Estimates, from a fitted model

For each compound: ML-estimated band gap [eV]; ML-estimated melting temperature T_m [K]; ML-estimated polycrystalline Young's modulus [GPa]; ML-estimated formation enthalpy [eV/atom]; ML-estimated atomic volume [Å³]
H5GeC2SBrN6, 3.69, 456, 18, 0.01, 12.99
Tl3Ag4PS6, 1.94, 828, 27, -0.30, 23.2
Bi3 N1 O11 S2, 3.61, 1009, 65, -1.33, 13.83
LiPrSe1.2S0.8, 2.55, 1571, 69, -1.99, 23.4
In2 Si1 Te3, 0.71, 764, 28, -0.27, 31.5
Sn2Sb2Te2Se3, 0.60, 870, 45, -0.30, 29.0
SrH4C2O6, 4.60, 730, 40, -1.56, 10.61
Al1 Cu1 S4 Sc1, 1.53, 1427, 90, -1.42, 18.81
Ga2 Hg1 O4, 2.98, 1411, 130, -1.72, 11.86
Te0.7Se0.3, 0.71, 654, 39, -0.03, 31.0
K2IrAl4O9, 3.26, 1674, 90, -2.73, 14.43
Bi1 K1 S6 Sb2, 1.49, 869, 34, -0.49, 25.8
Cs2SnCu2S4, 2.33, 1134, 39, -0.87, 26.4
Na6La2Zn9Co2O18, 2.31, 1553, 100, -1.99, 13.02
Sn0.83V0.1318Nb0.0232S2, 1.67, 1036, 46, -0.55, 22.9
As3 Mg4 Na1 (R-3m, No. 166), 1.57, 1454, 61, -0.74, 23.2
CdSe0.9S0.1, 1.74, 1464, 44, -0.73, 27.6
BaMn2Lu0.1V1.9O8 (I41/acd), 2.03, 1584, 100, -2.60, 13.15
SbSe0.97Te0.03Br, 1.84, 677, 26, -0.43, 28.5
Al2 Eu1 Se4, 2.78, 1477, 52, -1.51, 26.2
BiOCl0.7I0.3, 2.17, 930, 60, -1.24, 20.7
Ag3 Mo1 Na6 P5, 0.97, 977, 50, -0.39, 21.3
Ge1 Se1 Si1, 1.04, 1017, 58, -0.27, 22.3
CsEuTaSBr6, 1.91, 882, 19, -1.71, 33.4
Sb2S0.63Se2.37, 1.20, 832, 36, -0.26, 26.5
As1 K2 Na1 S4, 3.04, 870, 20, -1.00, 26.3
ZnS0.57O0.43, 2.96, 1757, 100, -1.34, 16.17
Ba2Te2H2S7, 2.46, 778, 30, -0.83, 24.6
Ag3.52Fe1.48TeO6, 1.89, 1063, 60, -0.93, 13.94
Mg0.9Mn0.1Ga2Se4, 2.71, 1228, 51, -0.95, 25.1
Ca1.5Yb0.5Pb, 0.38, 1399, 50, -0.69, 32.0
Ag10 Bi2 Ge3 Rb2 Te12, 0.62, 888, 29, -0.27, 29.3